Co6ZnSb (P-6m2); ML-r²SCAN; shear sound velocity: 2.31 km s⁻¹
Ca2InO6W (P21/c); ML-r²SCAN; shear sound velocity: 3.41 km s⁻¹